Estimates for ideal, clean interfaces

## AlB2(10-12)/Ba2PbO4(001) interface
surrogate r2SCAN+rVV10 results
remark: this method failed a lab check: work of separation
W_sep: 2.47 J/m2

## CuZn(110) coating on Mo-terminated Mo3Si(001)
surrogate r2SCAN+rVV10 results
remark: this method has passed no lab check, and failed one on pairs that react
W_sep: 3.09 J/m2

## SrS2(100)/AgAlTe2(103) interface
surrogate r2SCAN+rVV10 results
W_sep: 0.65 J/m2

## Ti2AlC(0001)/CoAl2O4(111) interface
surrogate r2SCAN+rVV10 results
remark: this method failed a lab check: work of separation
W_sep: 2.55 J/m2

## Cu(001) on TiAl-ended Ti3AlN(001) (antiperovskite structure)
surrogate r2SCAN+rVV10 results
remark: this method has passed no lab check, and failed one on pairs that react
W_sep: 3.1 J/m2

## Sr(111) on NaF(001) (rock salt structure)
surrogate r2SCAN+rVV10 results
remark: this method failed a lab check: a work of adhesion's change between two substrates
W_sep: 0.27 J/m2

## I4/mmm TiGa3(001) on I-42d SiO2(001)
surrogate r2SCAN+rVV10 results
remark: this method failed a lab check: work of separation
W_sep: 1.9 J/m2

## RbHoS2(0001)/RbNdS2(0001) interface
surrogate r2SCAN+rVV10 results
W_sep: 1.2 J/m2

## NdZn(111)/Mo(111) interface
surrogate r2SCAN+rVV10 results
W_sep: 3.51 J/m2

## SrS(100)/SnO2(110) interface
surrogate r2SCAN+rVV10 results
W_sep: 1 J/m2

## Pm-3n V3Sn(111) on R-3m Th3N4(0001)
surrogate r2SCAN+rVV10 results
remark: this method failed a lab check: work of separation
W_sep: 3.19 J/m2

## P63/mmc Mg(0001) on Fm-3m Cs2SnCl6(111)
surrogate r2SCAN+rVV10 results
remark: this method failed a lab check: work of separation
W_sep: 0.99 J/m2

## NaAlF4(010)/ferroelectric orthorhombic HfO2(110) interface
surrogate r2SCAN+rVV10 results
W_sep: 1.47 J/m2

## Mo(110)/YPtSb(100) interface
surrogate r2SCAN+rVV10 results
remark: this method failed a lab check: work of separation
W_sep: 2.74 J/m2

## Pm-3m NiAl(110) on P63/mmc LaSeF(10-14)
surrogate r2SCAN+rVV10 results
remark: this method failed a lab check: work of separation
W_sep: 1.09 J/m2

## TaSe3(001)/ZnTe(110) interface
surrogate r2SCAN+rVV10 results
remark: this method failed a lab check: work of separation
W_sep: 0.27 J/m2